Approximate values from a learned model (not simulated directly)

When CuMn2Fe3(UO4)6 (space group P1, No. 1) is calculated with ML-r2SCAN+U shifted to the HSE06 gap, the birefringence at 589 nm is 0.29.
We ran ML-r2SCAN shifted to the HSE06 gap on CaSn2F10 (space group C2, No. 5) and found that its birefringence at 589 nm is 0.0135.
When FeBa2F6 (space group P-1, No. 2) is calculated with ML-r2SCAN+U+rVV10 shifted to the HSE06 gap, the birefringence at 589 nm is 0.0127.
When TlBiSnTe3 (space group P21/m, No. 11) is calculated with ML-r2SCAN+rVV10 shifted to the HSE06 gap, the birefringence at 589 nm is 1.09.
When K3PbHg2F9 (space group P-3m1, No. 164) is calculated with ML-r2SCAN shifted to the HSE06 gap, the birefringence at 589 nm is 0.0074.
When Ga2P2HBr (space group R3m, No. 160) is calculated with an ML model of an independent-particle absorption spectrum (r2SCAN+rVV10, shifted to HSE06's gap), the birefringence at 589 nm is 0.170.
When Cs2IrCl2F4 (space group P-1, No. 2) is calculated with ML-r2SCAN+rVV10 shifted to the HSE06 gap, the birefringence at 589 nm is 0.178.
We ran ML-r2SCAN+rVV10 shifted to the HSE06 gap on C12H28N4O2P2 (space group P-1, No. 2) and found that its birefringence at 589 nm is 0.176.
When Rb2CuHgCl6 (space group I4/mmm, No. 139) is calculated with ML-r2SCAN+rVV10 shifted to the HSE06 gap, the birefringence at 589 nm is 0.33.
We ran ML-r2SCAN+rVV10 shifted to the HSE06 gap on Ca2PoCl2 (space group R-3m) and found that its birefringence at 589 nm is 0.115.
We ran ML-r2SCAN+rVV10 shifted to the HSE06 gap on IrH6C2O2Cl3 (space group P-1, No. 2) and found that its birefringence at 589 nm is 0.115.
When Bi(HSeO3)(SeO3) (space group Cmc21, No. 36) is calculated with ML-r2SCAN shifted to the HSE06 gap + SOC, the birefringence at 589 nm is 0.133.
We ran ML-r2SCAN shifted to the HSE06 gap on Sc4Zr3O12 (scandium zirconate) (space group P3m1, No. 156) and found that its birefringence at 589 nm is 0.037.
When LiAg2VS4 (space group I-42m) is calculated with ML-r2SCAN shifted to the HSE06 gap, the birefringence at 589 nm is 0.33.
When LaAlS3 (space group Pnma, No. 62) is calculated with ML-r2SCAN+rVV10 shifted to the HSE06 gap, the birefringence at 589 nm is 0.061.
We ran ML-r2SCAN+rVV10 shifted to the HSE06 gap on FrK5GeI6Cl4 (space group C2/m) and found that its birefringence at 589 nm is 0.144.
We ran ML-r2SCAN+U shifted to the HSE06 gap on CuZnCaF6 (space group C2/c, No. 15) and found that its birefringence at 589 nm is 0.030.
When TeS2 (tellurium disulfide) (space group C2/m, No. 12) is calculated with ML-r2SCAN+rVV10 shifted to the HSE06 gap, the birefringence at 589 nm is 1.63.
We ran ML-r2SCAN+rVV10 shifted to the HSE06 gap on H14C17Se4O12 (space group P-1, No. 2) and found that its birefringence at 589 nm is 0.44.
When AgSi2(PO4)3 (space group R-3c, No. 167) is calculated with ML-r2SCAN shifted to the HSE06 gap, the birefringence at 589 nm is 0.0132.
When LiTlTcCl6 (space group P-31c) is calculated with ML-r2SCAN+rVV10 shifted to the HSE06 gap, the birefringence at 589 nm is 0.028.
We ran ML-r2SCAN+U shifted to the HSE06 gap on BaIn2F8 (space group C2/m) and found that its birefringence at 589 nm is 0.0164.
When NaIn3Se5 (space group P1, No. 1) is calculated with ML-r2SCAN+rVV10 shifted to the HSE06 gap, the birefringence at 589 nm is 0.125.
When K2Na3Ta5Br20O5 (space group C2/c, No. 15) is calculated with ML-r2SCAN+rVV10 shifted to the HSE06 gap, the birefringence at 589 nm is 0.062.
We ran ML-r2SCAN shifted to the HSE06 gap on KAuWO5 (space group C2/c) and found that its birefringence at 589 nm is 0.40.
We ran ML-r2SCAN+U on Nb3Ni4AsO14 (space group C2/m, No. 12) and found that its birefringence at 589 nm is 0.106.
We ran ML-r2SCAN+rVV10 shifted to the HSE06 gap on CsAlSe2 (space group Fddd, No. 70) and found that its birefringence at 589 nm is 0.075.
When BaV(PO4)2 (space group C2/m, No. 12) is calculated with ML-r2SCAN+U shifted to the HSE06 gap, the birefringence at 589 nm is 0.109.
We ran ML-r2SCAN+rVV10 shifted to the HSE06 gap on ZnSc7I12 (space group R-3, No. 148) and found that its birefringence at 589 nm is 0.46.
When Sr5P3Cl (space group Pba2, No. 32) is calculated with ML-r2SCAN+rVV10 shifted to the HSE06 gap, the birefringence at 589 nm is 0.089.
When TaNbSe4I2Br2 (space group P1) is calculated with ML-r2SCAN+rVV10 shifted to the HSE06 gap, the birefringence at 589 nm is 0.56.
We ran ML-r2SCAN+U shifted to the HSE06 gap on Li3Ni2V2O8 (space group P-1, No. 2) and found that its birefringence at 589 nm is 0.26.